# A fitted model's guesses for known or invented materials

Calculations on KNaCd4Sb2H4 (space group Cc) with ML-r2SCAN meta-GGA yield a hole mass of 0.62 m_e. Calculations on CrZr3N6 (space group Cmc21) with ML-r2SCAN meta-GGA yield a hole mass of 1.52 m_e. With ML-r2SCAN+rVV10, we obtain for AgSc5S8 (space group F-43m) a hole mass of 1.75 m_e. Calculations on CsCdVCl6 (space group C2) with ML-r2SCAN+U+rVV10 yield a hole mass of 15.8 m_e.